Estimated by a model fitted to DFT

## wurtzite GaN [P63mc], Be on Ga's site next to Ta on Ga's site
ML-estimated HSE06 results
binding energy (positive if they attract) (between neutral defects): 3.23 eV

## monoclinic HfO2, defect pair of W replacing Hf and vanadium in an interstitial position
ML-HSE06 results
Eb for Fermi level at the conduction band minimum (> 0 is attractive): 0.89 eV

## zinc-blende InP, rhenium in place of one indium atom beside germanium substituting for indium
ML-HSE06 results
charge-conserving binding energy for Ge_In(+1) + Re_In(+2) → Ge_In–Re_In(+3): -0.57 eV

## 4H-SiC [P63mc], substitutional nitrogen on the carbon sublattice beside magnesium in place of one carbon atom
ML-estimated HSE06 results
binding energy (positive if they attract) (Mg_C(+1) + N_C(+1) → Mg_C–N_C(+2)): 0.18 eV

## α-Al2O3 [R-3c], Be_Al-Mg_Al pair
surrogate HSE06 results
E_B (neutral): 0.88 eV

## GaP [F-43m], Ta hopping via vacancies, zinc-blende, on Ga's site, paired with a vacancy of Ga, charge -4
ML-r2SCAN results
migration barrier: 2.23 eV

## ZrSiO4, +4 state of Sn on interstitial sites, zircon-type
ML-HSE06 results
hopping barrier for long-range diffusion: 1.25 eV

## GaSb [F-43m], interstitial Br diffusion, zinc-blende, charge +1
surrogate r2SCAN results
hopping barrier for long-range diffusion: 0.97 eV

## wurtzite ZnO [P63mc], Fe_Zn-Y_Zn complex
surrogate HSE06 results
remark: shallow levels aren't counted
+2/+1 thermodynamic level below the CBM: 1.24 eV

## alpha-quartz SiO2 [P3221], complex of a Ga_Si substitution and a Sr atom occupying a Si site
surrogate HSE06 results
binding energy (positive if they attract) (Fermi level at the conduction band's bottom): -1.79 eV

## silicon, N_i interstitial beside Au at a Si site
surrogate HSE06 results
defect-pair binding energy for Au_Si(0) + N_i(+1) → Au_Si–N_i(+1): 1.1 eV

## rutile GeO2, nearest-neighbor pair of nitrogen in place of one oxygen atom and substitutional iodine on the oxygen sublattice
ML-HSE06 results
binding energy associated with I_O(+2) + N_O(0) → I_O–N_O(+2): 1.07 eV